Machine-learning estimates, not calculations

A Na–Cu defect pair ($\mathrm{Na_{i}}$–$\mathrm{Cu_{i}}$) in monoclinic HfO$_{2}$ was studied in ML-predicted HSE06 hybrid DFT, where its binding energy (energy cost of separating the pair) for ($\mathrm{Cu_{i}}$-$\mathrm{Na_{i}}$)′′ from $\mathrm{Cu_{i}}$′ + $\mathrm{Na_{i}}$′ equals 0.33 eV.